Predictions of a model fitted to DFT for materials that may not exist

## barium trisulfide (100) deposited on Ag₂SiS₃(101̄)
ML-r2SCAN+rVV10 with HSE06 band edges results
VBO (BaS₃ − Ag₂SiS₃): -0.1 eV

## K₂PtS₂(011) deposited on K₂HgO₂(001)
ML-r2SCAN+rVV10 with HSE06 band edges results
VBO (K₂PtS₂ − K₂HgO₂): 1.5 eV

## P-3m1 MgI2(0001) on Fd-3m Si(100)
ML-r2SCAN+rVV10 with HSE06 band edges results
VBO (MgI₂ − Si): -1.9 eV

## Fm-3m Ba2MgWO6(111) on C2/c LuNbO4(010)
ML-r2SCAN+rVV10 with HSE06 band edges results
VBO (Ba₂MgWO₆ − LuNbO₄): 2.0 eV

## zinc gallate (111) deposited on zinc metavanadate (101̄), coincidence cell 2
ML-r2SCAN+rVV10 with HSE06 band edges results
VBO (ZnGa₂O₄ − ZnV₂O₆): 1.0 eV

## cadmium oxide (100) deposited on hexagonal molybdenum disulfide (0001)
ML-r2SCAN+rVV10 with HSE06 band edges results
VBO (CdO − MoS₂): 0.0 eV

## hexagonal boron nitride (0001) deposited on rhombohedral alumina(0001)
ML-r2SCAN+rVV10 with HSE06 band edges results
VBO (BN − Al₂O₃): 0.2 eV

## I-42d CuBS2(101) on Pbca HfO2(010)
ML-r2SCAN+rVV10 with HSE06 band edges results
VBO (CuBS₂ − HfO₂): 3.2 eV

## rhombohedral lanthanum aluminate (112̄0) deposited on LaOS(201)
ML-r2SCAN+rVV10 with HSE06 band edges results
VBO (LaAlO₃ − LaOS): -2.4 eV

## Fd-3m C(110) on Cm InGa3N4(010) [wurtzite (11-20)]
ML-r2SCAN+rVV10 with HSE06 band edges results
VBO (C − InGa₃N₄): 0.7 eV

## Pa-3 RuS2(100) on Pnna BiNbO4(010)
ML-r2SCAN+rVV10 with HSE06 band edges results
VBO (RuS₂ − BiNbO₄): 0.5 eV

## lanthanum oxysulfide (0001) deposited on lithium iodide (111)
ML-r2SCAN+rVV10 with HSE06 band edges results
VBO (La₂O₂S − LiI): -0.3 eV